Learned estimates of DFT results (not first-principles results)

NaTaO3/SrSnO3 on LaAl0.75Sc0.25O3(001) by an ML model of a dielectric-dependent hybrid + SOC (remark: this method failed a lab check) -> CBO (SrSnO3 − NaTaO3) 0.06 eV
Ba4VS3(01-18) slab (space group R-3m, No. 166) by ML-r2SCAN+rVV10 -> workfunction 2.07 eV